Estimates for ideal, clean interfaces

tetragonal cobalt distannide (101) grown on tetragonal pentatantalum trisilicide (211) by ML-r2SCAN+rVV10 → ideal work of separation 2.6 J/m^2
cubic LaPt$_{2}$(110) grown on hexagonal tungsten disulfide (0001) by ML-r2SCAN+rVV10 (remark: this method failed a lab check: work of separation) → ideal work of separation 1 J/m^2
body-centered tetragonal protactinium(110) grown on m-LaVO$_{4}$(010) by ML-r2SCAN+rVV10 (remark: this method failed a lab check: work of separation) → ideal work of separation 2.4 J/m^2
cubic ZrRh$_{3}$(111) grown on cubic silicon(110) by ML-r2SCAN+rVV10 (remark: this method failed a lab check: work of separation) → ideal work of separation 4 J/m^2
tetragonal trinickel phosphide (110) grown on trigonal GST(0001) by ML-r2SCAN+rVV10 (remark: this method failed a lab check: work of separation) → ideal work of separation 1 J/m^2
hexagonal cobalt(0001) grown on hexagonal ruthenium(10$\bar{1}$1) by ML-r2SCAN+rVV10 → ideal work of separation 5 J/m^2
tetragonal pentatantalum trisilicide (101) grown on orthorhombic YGe(001) by ML-r2SCAN+rVV10 → ideal work of separation 2.7 J/m^2
cubic holmium monotelluride (100) grown on orthorhombic CaTi$_{2}$O$_{4}$(010) by ML-r2SCAN+rVV10 → ideal work of separation 1.5 J/m^2